Surrogate-model predictions

At the ML-estimated r²SCAN+rVV10 level, tetragonal Ga2AsP(100) [zincblende (110)] covered by hexagonal Tc(10-11) (remark: this method failed a lab check: work of separation) shows a work of separation of 3 J/m².
At the ML-estimated r²SCAN+rVV10 level, P-6m2 MoC(11-20) on R-3m MgCN2(01-12) (remark: this method failed a lab check: work of separation) shows a work of separation of 1.4 J/m².
According to ML-estimated r²SCAN+rVV10, orthorhombic ZnGeN2(100) covered by hexagonal AlN(10-10) has a work of separation of 4.2 J/m².
At the ML-estimated r²SCAN+rVV10 level, R-3c LaAlO3(10-14) on F-43m ScPdSb(110) shows a work of separation of 1.4 J/m².
According to ML-estimated r²SCAN+rVV10, Fd-3m LiZn(111) on I4/mmm NbGa3(112) has a work of separation of 1.8 J/m².
At the ML-estimated r²SCAN+rVV10 level, cubic Ca3SnO(110) covered by rhombohedral Bi(01-12) (remark: this method failed a lab check: work of separation) shows a work of separation of 1.1 J/m².
According to ML-estimated r²SCAN+rVV10, cubic Fe4N(111) covered by fcc Au(100) has a work of separation of 3.5 J/m².
At the ML-estimated r²SCAN+rVV10 level, Pm-3m LaSn3(100) on Pm-3n Nb3Au(100) shows a work of separation of 3 J/m².
At the ML-estimated r²SCAN+rVV10 level, Pnma BaSi2O5(100) on R-3m RbLuO2(10-14) shows a work of separation of 0.8 J/m².
At the ML-estimated r²SCAN+rVV10 level, tetragonal Ba2ZrO4(110) covered by monoclinic ZnV2O6(10-1) shows a work of separation of 1 J/m².
At the ML-estimated r²SCAN+rVV10 level, C2/m CoGe(110) on P-6m2 InSe(0001) (remark: this method failed a lab check: work of separation) shows a work of separation of 0.7 J/m².
According to ML-estimated r²SCAN+rVV10, hexagonal BN(0001) covered by monoclinic CuAl(001) (remark: this method failed a lab check: work of separation) has a work of separation of 0.5 J/m².